Estimates from a network trained on simulations for materials that may not exist.

CaAl2O4 (space group Ama2); ML-r2SCAN; predicted change in band gap per unit volumetric strain: -3.77 eV
Sr2F5 (space group P-1); ML-r2SCAN; predicted change in band gap per unit volumetric strain: 0.64 eV
Rb$_2$Co$_2$S$_3$O$_{12}$ (space group P2$_1$2$_1$2$_1$); ML-r2SCAN+U; predicted change in band gap per unit volumetric strain: 0.69 eV
Zn$_2$MnO$_7$P (space group Cm); ML-r2SCAN+U; predicted change in band gap per unit volumetric strain: -1.29 eV
ZrFe3Ir2O10 (space group P-1); ML-r2SCAN+U; predicted change in band gap per unit volumetric strain: -0.09 eV
YLiSe$_2$ (space group R-3m); ML-r2SCAN+rVV10; predicted change in band gap per unit volumetric strain: 3.79 eV
C$_3$H$_5$CuN$_4$S (space group P2$_1$/c); ML-r2SCAN+rVV10; predicted change in band gap per unit volumetric strain: 0.20 eV
Fe$_{11}$Nb$_6$Ge$_6$O$_{37}$ (space group C2/m); ML-r2SCAN+U; predicted change in band gap per unit volumetric strain: 1.88 eV
C$_{14}$H$_9$CuVO$_5$ (space group P2$_1$); ML-r2SCAN+rVV10; predicted change in band gap per unit volumetric strain: -0.04 eV
ScAgSr$_2$Se$_4$ (space group P2/m); ML-r2SCAN; predicted change in band gap per unit volumetric strain: 2.32 eV
NaBiTeSe (space group R-3m); ML-r2SCAN+rVV10; predicted change in band gap per unit volumetric strain: -1.37 eV
Be$_4$SrO$_5$ (space group Pnna); ML-r2SCAN; predicted change in band gap per unit volumetric strain: -6.62 eV
ZnAsF$_7$ (space group Imma); ML-r2SCAN; predicted change in band gap per unit volumetric strain: 1.25 eV
Cu$_2$Zr$_3$Cs$_2$S$_3$Cl$_{15}$ (space group P-1); ML-r2SCAN+U+rVV10; predicted change in band gap per unit volumetric strain: 0.43 eV
SnAuYTe$_3$ (space group P2$_1$/m); ML-r2SCAN+rVV10; predicted change in band gap per unit volumetric strain: 3.11 eV
CdSb$_2$F$_{12}$ (space group P-1); ML-r2SCAN+rVV10; predicted change in band gap per unit volumetric strain: 0.36 eV
Cr$_2$Si$_2$O$_7$ (space group C2/m); ML-r2SCAN+U; predicted change in band gap per unit volumetric strain: -2.75 eV
CdZrS$_3$O$_{12}$ (space group R3c); ML-r2SCAN; predicted change in band gap per unit volumetric strain: -3.67 eV
SnP$_2$O$_7$ (space group Fdd2); ML-r2SCAN+U; predicted change in band gap per unit volumetric strain: -7.81 eV
Cr$_2$S$_3$O$_{12}$ (space group R-3); ML-r2SCAN+U; predicted change in band gap per unit volumetric strain: -3.41 eV
ZnSiP$_2$ (space group I-42d); ML-r2SCAN; predicted change in band gap per unit volumetric strain: 2.54 eV
BaAl$_4$S$_7$ (space group Pc); ML-r2SCAN; predicted change in band gap per unit volumetric strain: 2.18 eV
C$_7$H$_7$AgO$_3$S (space group P2$_1$/c); ML-r2SCAN; predicted change in band gap per unit volumetric strain: 1.13 eV
IrBaO$_4$ (space group I4$_1$/a); ML-r2SCAN; predicted change in band gap per unit volumetric strain: 0.43 eV
Rb3B10As3P8 (space group Pbcm); ML-r2SCAN+rVV10; predicted change in band gap per unit volumetric strain: 1.51 eV
Ga$_2$Te$_2$S (space group Imm2); ML-r2SCAN+rVV10; predicted change in band gap per unit volumetric strain: 1.68 eV
Na$_2$SiI$_8$Br$_2$ (space group Cc); ML-r2SCAN+rVV10; predicted change in band gap per unit volumetric strain: 1.07 eV
RuSrO$_4$ (space group I4$_1$/a); ML-r2SCAN; predicted change in band gap per unit volumetric strain: 0.50 eV
ZnPr$_2$S$_4$ (space group Pnma); ML-r2SCAN (remark: 4f levels left out); predicted change in band gap per unit volumetric strain: 1.18 eV
SrSiAs$_2$ (space group I-42d); ML-r2SCAN+rVV10; predicted change in band gap per unit volumetric strain: 4.02 eV
HfSnO4 (space group I-4m2); ML-r2SCAN; predicted change in band gap per unit volumetric strain: -8.66 eV
MgSeO$_4$ (space group I4$_1$/amd); ML-r2SCAN; predicted change in band gap per unit volumetric strain: -3.14 eV